Approximate values from a learned model for known or invented materials:

monoclinic AgPbVO<sub>5</sub>(22-1) slab [C2/c], from the bulk band edges by ML-r2SCAN meta-GGA → ionization potential 6.69 eV
triclinic K<sub>2</sub>Ni(H<sub>2</sub>P<sub>2</sub>O<sub>7</sub>)<sub>2</sub>·2H<sub>2</sub>O(010) slab [P-1], from the bulk band edges by ML-HSE06 hybrid DFT → ionization potential 7.82 eV
RbBaVS4 [P21/m], (10-2) surface, from the bulk band edges by ML-r2SCAN meta-GGA → ionization potential 4.98 eV
tetragonal Fr<sub>3</sub>AlPdAuF<sub>11</sub>(111) slab [P4/mnc], from the bulk band edges by ML-r2SCAN meta-GGA → ionization potential 6.13 eV
Ba4Re2O9(BO3) [Cm], (11-2) surface, from the bulk band edges by ML-r2SCAN meta-GGA → ionization potential 3.57 eV
YTa2NbO6 [Cm], (30-1) surface, from the bulk band edges by ML-r2SCAN meta-GGA → ionization potential 3.89 eV
rhombohedral KLiCrO<sub>4</sub>(0001) slab [R-3m], from the bulk band edges by ML-HSE06 hybrid DFT → ionization potential 6.55 eV
tetragonal tetrasodium orthosilicate(130) slab [P4<sub>2</sub>/n], from the bulk band edges by ML-r2SCAN meta-GGA → ionization potential 4.40 eV
trigonal SrCa<sub>2</sub>P<sub>2</sub>(10-11) slab [P-3m1], from the bulk band edges by ML-HSE06 hybrid DFT → ionization potential 3.60 eV
C8H9I3O2Te [P-1], (001) surface, from the bulk band edges by ML-HSE06 hybrid DFT → ionization potential 5.60 eV
tetragonal (H<sub>5</sub>O<sub>2</sub>)<sub>2</sub>(SO<sub>4</sub>) [P-42<sub>1</sub>c], (001)-oriented surface, from the bulk band edges by ML-r2SCAN meta-GGA → ionization potential 7.70 eV
monoclinic Rb<sub>2</sub>NiPd<sub>3</sub>F<sub>12</sub>(10-1) slab [P2<sub>1</sub>/c], from the bulk band edges by ML-r²SCAN+U → ionization potential 6.79 eV
tetragonal BaPdSnS<sub>4</sub>(112) slab [I4/mcm], from the bulk band edges by ML-r2SCAN meta-GGA → ionization potential 5.84 eV
hexagonal La<sub>3</sub>MgVS<sub>7</sub>(10-10) slab [P6<sub>3</sub>], from the bulk band edges by ML-HSE06 hybrid DFT → ionization potential 4.80 eV
monoclinic La<sub>2</sub>NiSnS<sub>6</sub>(20-1) slab [C2/m], from the bulk band edges by ML-HSE06 hybrid DFT → ionization potential 6.27 eV
monoclinic CaDy<sub>2</sub>Te<sub>4</sub>(100) slab [C2/m], from the bulk band edges by ML-HSE06 hybrid DFT (remark: 4f levels left out) → ionization potential 4.21 eV